Estimates, from a fitted model

For each compound: ML-estimated enthalpy of formation [eV/at.]; ML-estimated thermal conductivity λ [W m⁻¹ K⁻¹]; ML-estimated mean atomic volume [Å³]; ML-estimated Debye θ [K]
K2Se5: -0.63 0.9 29.8 173
Cs2NaNdF6: -3.57 0.9 19.21 244
Sm2Ge4Mo3: -0.56 4.2 18.31 344
Re4Ir (P63/mmc): -0.19 47 14.50 415
Sc3N2: -1.77 34 13.99 607
K6Na3ErW3O15: -2.40 1.3 16.26 303
CsHBr2: -1.34 0.65 32.9 118
CaTeCl4: -1.58 1.1 28.8 181
Pt(WO4)2: -1.68 5.7 13.20 317
K3AlC3Br3F15: -2.30 0.8 17.46 198
PdAg2F4: -1.32 1.1 14.58 179
TmCuTe2: -0.98 1.4 27.0 192
CoH2SeO5: -1.05 2.3 10.68 359
Cs3BiSe3: -1.11 0.45 41.4 113
tetragonal K2NiTeO6 (#87): -1.45 2.8 14.06 334
K2NaTbCl6: -2.42 1.0 28.5 213
Sr2Fe7: 0.14 10 17.40 282
CrO0.15Se0.85I: -0.73 2.2 25.9 194
Li17C4: -0.04 10 13.53 521
K4SnBr6: -1.66 0.49 34.6 144
Na2NiF6: -2.27 2.3 12.32 323
Pr2Pt2O7: -2.17 5.0 12.84 412
orthorhombic BaSiS3 (#62): -1.65 1.1 25.9 238
Ba3Te2Br2: -2.25 1.1 38.6 167